Rough figures, taken from calculations and perturbed at random.

Entry for vacancy-assisted diffusion of substitutional lanthanum on aluminum sites in zincblende AlAs (triply negative): approximate HSE 3D migration barrier = about 2.80 eV.
For reference, the approximate HSE 3D migration barrier for chlorine hopping between interstitial positions in wurtzite AlN (singly positive) is about 1.25 eV.
Approximate HSE | manganese hopping between interstitial positions in monoclinic HfO2 (triply positive, unpaired electrons: 4) | E_mig within the (1 0 0) plane | 2.9 eV
We report the approximate r²SCAN E_mig within the (1 0 0) plane for germanium hopping between interstitial positions in monoclinic ZrO2 (net charge 0) as about 2.40 eV.
For nickel hopping between interstitial positions in polar orthorhombic HfO2 (net charge 0), we find the approximate r²SCAN migration energy barrier along the [0 0 1] direction to be 1.03 eV.
For vacancy-assisted diffusion of substitutional fluorine on oxygen sites in bixbyite Y2O3 (singly positive), the 3D migration barrier at the approximate r²SCAN level of theory is 1.70 eV.
Applied to fluorine hopping between interstitial positions in zincblende ZnS (singly negative), approximate r²SCAN gives the 3D migration barrier as 1.47 eV.
Based on approximate r²SCAN, the 3D migration barrier for argon hopping between interstitial positions in 3C-SiC (net charge 0) is estimated at 1.99 eV.
System: vacancy-assisted diffusion of substitutional selenium on silicon sites in diamond-cubic Si (net charge 0, unpaired electrons: 2) (remark: If the spin changes on the way, to 0 unpaired electrons, the barrier in r2SCAN could be as low as 2.00 eV; If the spin changes on the way, to 0 unpaired electrons, the barrier in HSE06 could be as low as 2.01 eV); functional: approximate HSE; 3D migration barrier: 2.1 eV.
Approximate HSE puts the E_mig within the (0 0 1) plane for zirconium hopping between interstitial positions in ordered zincblende GaInAs2 (doubly positive) at 1.2 eV.
We consider oxygen hopping between interstitial positions in zincblende ZnS (net charge 0), for which the approximate r²SCAN 3D migration barrier is 1.37 eV.
In this work, the migration energy barrier along the [0 0 1] direction for vanadium migration by the interstitial mechanism in Al2O3 (R-3c, corundum, charge +2, unpaired electrons: 3) at the approximate HSE level is 3.08 eV.
Our approximate HSE estimate of the migration energy barrier along the [1 0 0] direction for vacancy-assisted diffusion of substitutional silicon on titanium sites in anatase TiO2 (net charge -4) is 2.47 eV.
We consider oxygen hopping between interstitial positions in zincblende ZnS (net charge 0), for which the approximate HSE 3D migration barrier is 1.38 eV.
Next is antimony hopping between interstitial positions in wurtzite GaN (singly negative) (remark: In r2SCAN a form with the displaced host atom further from the guest, or the host further rearranged, lies up to 0.3 eV below the lowest compact form), where approximate r²SCAN puts the E_mig within the (0 0 1) plane at 2.0 eV.
Density functional theory with approximate r²SCAN puts the E_mig within the (0 0 1) plane for silicon hopping between interstitial positions in rhombohedral YOF (net charge +4) (remark: In r2SCAN a form with the displaced host atom further from the guest, or the host further rearranged, lies up to 0.3 eV below the lowest compact form; In r2SCAN the search met a form with two or more host atoms on other elements' sites, 2.6 eV under the path's top; The r2SCAN search in 96 sites also met a path whose top is at only about 1.6 eV; The lowest form's or the saddle's largest moves, in the smaller cell and then in HSE06, add up to over 0.8 Å, so HSE06's value is less sure) at 1.90 eV.
